Properties predicted by machine learning for materials that may not exist:

ML-r2SCAN+rVV10 with HSE06 band edges run on P63/mmc Ta2GaC(0001)/P-62m SrP(10-10) (remark: this method failed a lab check) finished: Schottky barrier to the conduction band = 0.2 eV
ML-r2SCAN run on ScNb4InAu5(111) slab (F-43m) finished: surface energy γ = 1.5 J/m^2
ML-r2SCAN run on Ba2Cu2Sr2S5 (C2/m), neutral S monovacancy (VS), under sulfur-rich conditions finished: formation energy E_f = 4.1 eV
ML-r2SCAN run on a-SiO2/a-HfO2 (oxide layer: 75% In + 25% V) (remark: a learned potential made the glass; this method failed a lab check; the HfO2 is largely crystalline) finished: threshold voltage shift ΔV_th = -0.13 V
ML-HSE06 + spin-orbit coupling run on GaN/In0.3125Al0.5625Ga0.125N on Al0.1875Ga0.8125N(10−10) (remark: this method failed a lab check) finished: conduction band step from the first layer to the second layer = -0.3 eV
ML-r2SCAN run on Ba11As4Se5 (P-4) finished: shear modulus μ = 18 GPa
ML-r2SCAN+rVV10 with HSE06 band edges run on Ta(110) on Ti-ended CaTiO3(010) (orthorhombic perovskite structure) finished: Schottky barrier to the conduction band = 0.3 eV
ML-r2SCAN with hybrid band edges run on a-Tb2O3 deposited on InAs (remark: a learned potential made the glass; this method failed a lab check; 4f levels left out) finished: electron injection barrier = 3.0 eV